A fitted model's guesses for known or invented materials (not first-principles results):

Task: estimate the ML-GW (G₀W₀@r2SCAN) result for Be16Te8S7O (No. 115).
Answer: predicted band gap 3.11 eV

Task: estimate the ML-G0W0 with spin-orbit coupling result for Ba3SiAs4 (Pnma).
Answer: predicted band gap 1.54 eV

Q: What does ML-HSE give for Ba2YIrO6 (Fm-3m)?
A: The predicted band gap is 0.73 eV.

Task: estimate the ML-GW (G₀W₀@r2SCAN) result for Ni2Cd2K3Cs3Cl14 (No. 139).
Answer: predicted band gap 4.13 eV

Q: What does ML-HSE give for Ni3MnGe3 (No. 11)?
A: The predicted band gap is 0.00 eV.

Task: estimate the ML-HSE result for WK3O4Cl (No. 215).
Answer: predicted band gap 6.07 eV

Q: What does ML-HSE give for CuPd5Se8 (C2/m)?
A: The predicted band gap is 0.00 eV.

Q: What does ML-HSE give for PtCs2Po2 (No. 71)?
A: The predicted band gap is 1.21 eV.